Within ML-r2SCAN+rVV10, bilayer TaTe$_{4}$I (remark: this method failed a lab check) is found to have a separation energy per unit area of 0.289 J/m².
An interstitial H atom in SnCu$_{2}$BaS$_{4}$ in No. 152 (growth conditions giving the lowest defect formation energy) was studied in ML-r2SCAN with HSE06 band edges (remark: further charges may be stable), where its formation energy (E$_{F}$ = E$_{g}$/2) equals 1.55 eV.
A native Cd interstitial in Sn$_{3}$Cd$_{4}$O$_{10}$ in No. 139 (growth conditions giving the lowest defect formation energy) was studied in ML-r2SCAN with HSE06 band edges (remark: further charges may be stable), where its formation energy (E$_{F}$ = E$_{g}$/2) equals -0.22 eV.
ZrLi$_{2}$Se$_{3}$ in No. 12 was studied in ML-HSE06, where its electronic contribution to the dielectric constant equals 7.28.
Within ML-HSE06 + SOC, the In$_{0.75}$Ga$_{0.25}$As$_{0.8125}$Sb$_{0.1875}$/HgCdS (Hg fraction 0.25) heterojunction on a (001) InAs substrate (remark: this method failed a lab check) is found to have a valence band offset E$_{v}$(first layer) − E$_{v}$(second layer) of 1.08 eV.
a (131)-oriented Ba$_{4}$C$_{3}$O$_{8}$ surface in No. 63 was studied in ML-r2SCAN+U+rVV10, where its surface formation energy equals 0.63 J/m².
Within ML-r2SCAN, V$_{4}$TlTbSr$_{2}$As$_{4}$O$_{24}$ in No. 15 is found to have a bulk modulus B of 56 GPa.
a (10$\bar{1}$1)-oriented ZrSc$_{3}$C$_{2}$S$_{2}$ surface in No. 156 was studied in ML-r2SCAN, where its DFT-r2SCAN adsorption energy of atomic hydrogen equals -1.11 eV.
Cs6Ca3Fe2As2O21 in Cm was studied in ML-r2SCAN+U, where its bulk modulus B equals 36.5 GPa.
Within ML-r2SCAN+rVV10 with HSE06 band edges, the BeO(11$\bar{2}$0)/Al(001) interface is found to have an electron injection barrier of 4.50 eV.
Within ML-r2SCAN, Sr3Cu2Ag4Se6 in Aea2 is found to have a predicted bandgap of 0.77 eV.
Within ML-r2SCAN, Os$_{3}$Ti/a-HfSiO$_{4}$ (remark: a learned potential made the glass) is found to have an unrelaxed interfacial separation energy per unit area of 1.89 J/m².